# A fitted model's guesses for possibly hypothetical materials (not calculations)

[ML-r²SCAN] Na6SiGeS6 in C2/m: high-frequency dielectric constant ε∞ (r2SCAN) = 3.95
[ML-HSE] RbSr2GdSn12O16 in P-1: high-frequency dielectric constant ε∞ = 4.97
[ML-r²SCAN] LiLaO2 in R-3m: high-frequency dielectric constant ε∞ (r2SCAN) = 3.68
[ML-HSE] PtH2C6O4S in C2/c: high-frequency dielectric constant ε∞ = 3.29